compound, space group, system, functional, remark, result
Ca2Sn(101) [Pnma]/YInO3(11-20) [P6_3cm] stack, -, -, ML-r2SCAN+rVV10 with HSE06 band edges, -, valence offset (film less substrate) 3.5 eV
a-SiO2/a-HfO2 (oxide layer: 75% Tl + 25% Rb), -, -, ML-r2SCAN, a learned potential made the glass; this method failed a lab check; the HfO2 is largely crystalline, threshold shift -1.41 V
AuIrO4, Amm2, -, ML-r2SCAN+rVV10, -, bulk modulus 177 GPa
Li2PoTeSe2 (130) surface, Cmcm, -, an ML model of the study of adsorption in HSE06+D4 (starting from r2SCAN's structures), -, adsorption energy of O by HSE06+D4 1.4 eV
bilayer Sc2TeSe2, -, -, ML-r2SCAN+rVV10, this method failed a lab check, work of separation 0.29 J/m²
Ni3ZrSi2, C2/m, -, "ML-r2SCAN, quasi-harmonic to first order", -, mean linear thermal expansion at 300 K by r2SCAN 9 10⁻⁶/K
Zr, P6_3/mmc, isolated Ru solute atom, ML-r2SCAN, -, heat of solution from its element 0.4 eV
monolayer GaSe on Mo(111), -, -, ML-r2SCAN+rVV10, -, unrelaxed work of separation 2.4 J/m²
Ca4PdAu3, Pmm2, -, ML-r2SCAN, -, shear modulus 23 GPa
interface between crystalline Ti3MoN4 and amorphous HfO2, -, -, ML-r2SCAN, a learned potential made the glass; this method failed a lab check, effective work function 3.8 eV
33.3La2O3-57.3ZrO2-9.3SiO2 glass (mol%), -, -, ML-r2SCAN+rVV10, a learned potential made the glass, density 5.7 g/cm³
Pb3MgTi5 (11-20) surface, P6_3/mcm, -, ML-r2SCAN+rVV10, -, work function 4.2 eV